interface of Al<sub>x</sub>Ga<sub>1−x</sub>As (x = 0.4375) with CdS on InP(001) / ML-HSE06 + spin-orbit coupling (remark: this method failed a lab check) / VBM of Al<sub>0.4375</sub>Ga<sub>0.5625</sub>As relative to CdS: 1.33 eV
TaIr/CdZnTe<sub>2</sub> (110) interface / ML-r²SCAN / interface energy: 1.33 J/m2
ordered Mg<sub>0.5</sub>Cd<sub>0.5</sub>Te (space group P3m1), Ga substitutional on Te, at the allowed chemical potentials that minimize its formation energy / ML-r2SCAN+rVV10 with HSE06 band edges (remark: further charges may be stable) / defect formation energy E^f for a mid-gap Fermi level: 2.46 eV
TaLiNa<sub>2</sub>S<sub>4</sub> (space group P-42m) / ML-r2SCAN+rVV10 / electron effective mass m*: 1.94 m_e
La4NiSb (space group P21/m) / ML-r²SCAN / estimated bandgap energy: 0.00 eV
Cmcm YBO<sub>3</sub> (100)/P-3m1 HfSe<sub>2</sub> (0001) interface / ML-r2SCAN+rVV10 (remark: this method failed a lab check) / interface separation energy: 0.42 J/m2
WTa<sub>2</sub>HfCu<sub>2</sub>O<sub>11</sub> (space group C2/c) / ML-r2SCAN+U and HSE06 / low-frequency dielectric constant: 35.6
B<sub>8</sub>Ga<sub>2</sub>Ge (space group C2/m) / ML-r²SCAN / shear modulus μ: 110 GPa